# A fitted model's guesses for materials that may not exist (not simulated directly)

At the ML-r²SCAN+rVV10 with HSE06 band edges level, NiAl(110) on LaPO4(001) (monazite structure) shows an electron Schottky barrier of 3.03 eV.